Estimated by a model fitted to DFT

estimated HSE gives a defect pair of a molybdenum dopant on an indium site and a tungsten dopant on an indium site (Mo(In)–W(In)) in bixbyite In₂O₃ in Ia-3 (remark: shallow levels aren't counted) a transition level above valence band (+6/+5) of 0.87 eV.